Calculated results with some random noise added

ordered Hf0.5Zr0.5O2 (space group Pc), complex formed by Sc replacing Hf and La replacing Hf, modeled as an ordered alloy / approximate HSE06 (remark: the host may rearrange around La_Hf–Sc_Hf(+1); the host may rearrange around La_Hf–Sc_Hf(0)) / (0/+1) defect level above the top of the valence band 0.5 eV
ZrSiO4 (space group I41/amd), Y on Zr's site next to Y on Zr's site / approximate HSE06 / (-2/-1) defect level above the top of the valence band 0.76 eV